Predictions of a model fitted to DFT

Crystal  Functional  Remark  Metal–substrate work of adhesion Wa (not exceeding 2σ_metal) [J/m2]
RuAl (110) coating on TaB (111)  ML-r2SCAN+rVV10  this method failed a lab check  4.6
Ir (001) coating on Sc2Si2O7 (110)  ML-r2SCAN+rVV10  this method failed a lab check  1.2
RuAl(110) on Ti-ended Ti3SiC2(0001) (312 MAX structure)  ML-r2SCAN+rVV10  this method failed a lab check  5
Al(001) on B2O3(01−11) (trigonal boria structure)  ML-r2SCAN+rVV10  this method failed a lab check  0.24